Estimates from a network trained on simulations

CoB₄ (121) surface (Immm)
functional: ML-DFT-r2SCAN
electron work function: 5.07 eV

Li₄(OH)₃I (P2₁/m)
functional: ML-DFT-r2SCAN
m_h*: 5.8 m_0

Cs₂Be₃GeP₄ (Ibam)
functional: ML-DFT-HSE06
estimated energy gap: 1.01 eV

PbTa₂N₄ (Cmm2)
functional: ML-DFT-HSE06
estimated energy gap: 1.66 eV

Fe₂B₃ (Cmcm), neutral B vacancy, boron-rich environment
functional: ML-DFT-r2SCAN
formation enthalpy: 0.13 eV

CdGa₂Se₄ (C2/m), Li at the Cd position
functional: ML-DFT-HSE06
remark: further charges may be stable
(0/-1) acceptor level above the valence band: 0.18 eV

HPt₂O₄ (010) surface (Pmmn)
functional: ML-DFT-r2SCAN
E_ads(H) from r2SCAN: -1.29 eV

melt-quenched amorphous SnO₂-MgO-SiO₂ (molar ratio 72:20:8)
functional: ML-DFT-r2SCAN
remark: a learned potential made the glass
DC dielectric constant: 13.2

Cd₀.₆₂₅Mg₀.₃₇₅Te/Cd₀.₃₁₂₅Mg₀.₆₈₇₅Te heterostructure, pseudomorphic on CdTe(001)
functional: ML-HSE06 + spin-orbit coupling
remark: this method failed a lab check
conduction band discontinuity ΔE_c (positive if higher in Cd₀.₃₁₂₅Mg₀.₆₈₇₅Te): 0.29 eV

a-HfO₂ with a crystalline Zr₃AlC₄ metal gate
functional: ML-DFT-r2SCAN
remark: a learned potential made the glass; this method failed a lab check
gate electrode EWF: 3.47 eV

a-Al₀.₉Nb₀.₁O₁.₆/1L MoS₂ interface
functional: ML-r2SCAN with hybrid band edges
remark: a learned potential made the glass; this method failed a lab check
electron barrier height: 1.88 eV

Mn₃NiAs₄ (P2/m)
functional: ML-HSE06+D3
estimated energy gap: 0.00 eV

TlRuI₃ (Pnma)
functional: ML-r2SCAN+rVV10
m_h*: 2.22 m_0

melt-quenched amorphous TiO₂-Nb₂O₅-La₂O₃-WO₃ (molar ratio 52.2:16.6:10.8:20.4)
functional: ML-r2SCAN with HSE06's shift
remark: a learned potential made the glass; this method failed a lab check
estimated Tauc-plot optical bandgap: 4.12 eV

MgInAlSiS₆ (P3₁)
functional: ML-r2SCANh
estimated energy gap: 3.42 eV

RhPb₂/AlGaN₂(0001) interface
functional: ML-r2SCAN with HSE06 band edges
remark: this method failed a lab check
n-type Schottky barrier: 1.39 eV

Rh₂B (Pnnm), B and Rh on each other's sites, charge: 0
functional: ML-DFT-r2SCAN
ΔE for site exchange of a nearby atom pair: 4.72 eV

Cd₀.₉₃₇₅Mg₀.₀₆₂₅S/Zn₀.₃₁₂₅Cd₀.₆₈₇₅Te heterostructure, pseudomorphic on AlAs₀.₅Sb₀.₅(001)
functional: ML-HSE06 + spin-orbit coupling
remark: this method failed a lab check
conduction band discontinuity ΔE_c (positive if higher in Zn₀.₃₁₂₅Cd₀.₆₈₇₅Te): 0.77 eV

Ca₃Cu₂Au₄ (C2/m)
functional: ML-DFT-r2SCAN
estimated energy gap: 0.00 eV

Ni₃AlO₆ (101̄0) surface (P3̄m1)
functional: ML-DFT-r2SCAN
electron work function: 5.99 eV

MnTaAsO₆ (P4₂nm)
functional: ML-r2SCAN+U and HSE06
static dielectric constant ε_0: 23.3

CaFeMoO₄ (Imm2), Mo interstitial
functional: ML-r2SCAN with HSE06 band edges
remark: further charges may be stable
(0/-1) acceptor level above the valence band: 1.64 eV

In0.5625Al0.4375P/Al0.875Ga0.125As0.3125P0.6875 on Al0.6875Ga0.3125P(001)
functional: ML-HSE06 + spin-orbit coupling
remark: this method failed a lab check
conduction band discontinuity ΔE_c (positive if higher in Al₀.₈₇₅Ga₀.₁₂₅As₀.₃₁₂₅P₀.₆₈₇₅): -0.06 eV

trigonal Tm₂O₂S(0001)/trigonal SiO₂(101̄1), coincidence cell 2
functional: ML-r2SCAN+rVV10 with HSE06 band edges
remark: 4f levels left out
valence band discontinuity ΔE_v (positive if higher in Tm₂O₂S): 2.36 eV

Zr7ScTi7RhS8 (P4mm)
functional: ML-r2SCAN+rVV10
heat of formation: -1.35 eV atom⁻¹

Mn₂ThO₆ (P3̄1m)
functional: ML-r2SCAN+U
remark: without LO-TO splitting
ω_max(Γ): 714 cm-1

Ni₂PtP₆ (010) surface (Immm)
functional: ML-RPBE
RPBE ΔE_ads(*H): -0.23 eV

BiInS₃ (P2₁/m), F at the S position, Δμ at the growth limit of lowest defect ΔH_f
functional: ML-r2SCAN+rVV10 with HSE06 band edges
remark: further charges may be stable
formation energy (E_F = E_g/2): 0.09 eV

Ni₃P₂ (C2/m)
functional: ML-DFT-HSE06
estimated energy gap: 0.00 eV

Ga₄C₃ (R3̄m)
functional: ML-DFT-HSE06
estimated energy gap: 1.33 eV

a-Si₀.₉Zn₀.₁O₁.₉/1L WS₂ interface
functional: ML-r2SCAN with hybrid band edges
remark: a learned potential made the glass; this method failed a lab check
electron barrier height: 2.29 eV

KPa₂O₅F (P4/mmm)
functional: ML-DFT-r2SCAN
electron band mass: 13.6 m_0